crystal; functional; remark; E_form [eV per atom]
amorphous Al₀.₆₃Si₀.₂₁Sb₀.₀₉Ge₀.₀₇; ML-r²SCAN+rVV10; a learned potential made the glass; 0.13
amorphous Fe32Nb48B15Zr5; ML-DFT (r2SCAN); a learned potential made the glass; 0.04
amorphous silicon aluminum oxynitride (Al/(Si+Al) = 0.33, N/(N+O) = 0.45); ML-r²SCAN+rVV10; a learned potential made the glass; -2.10
amorphous Si62Hf38 oxynitride with 10% N; ML-r²SCAN+rVV10; a learned potential made the glass; -2.99
non-crystalline Al25.1Zr6.4Hf3.8Si2.3O62.5; ML-r²SCAN+rVV10; a learned potential made the glass; -3.34
amorphous Mo68Si22Co10; ML-DFT (r2SCAN); a learned potential made the glass; 0.03
amorphous Hf69La31 oxynitride with 47% N; ML-r²SCAN+rVV10; a learned potential made the glass; -2.76
amorphous Zn54Co37Sn9 oxide; ML-r²SCAN+rVV10; a learned potential made the glass; -1.64
amorphous As₀.₇₈In₀.₂₂; ML-r²SCAN+rVV10; a learned potential made the glass; -0.12
amorphous Ta47Zr27Ni26 oxide; ML-r²SCAN+rVV10; a learned potential made the glass; -3.01
amorphous Ca43Bi43Zr14 oxide; ML-r²SCAN+rVV10; a learned potential made the glass; -2.39
amorphous Ni₀.₆₉Co₀.₃₁ (density 2.273 g/cm³); ML-r²SCAN+rVV10; a learned potential made the glass; 0.19